At the ML-r2SCAN+rVV10 with HSE06 band edges level, the interface between Ag (111) and SiC (112̄0) (4H type) shows an n-type Schottky barrier of 1.53 eV.
According to ML-r2SCAN+rVV10 with HSE06 band edges, the interface between Ga (010) and GeO₂ (0001) (quartz type) has an n-type Schottky barrier of 0.55 eV.
According to ML-r2SCAN+rVV10 with HSE06 band edges, the interface between Pb (001) and rock salt-type MgO (001) has an n-type Schottky barrier of 3.88 eV.
At the ML-r2SCAN+rVV10 with HSE06 band edges level, the interface between Pt (111) and rock salt-type KCl (001) shows an n-type Schottky barrier of 3.73 eV.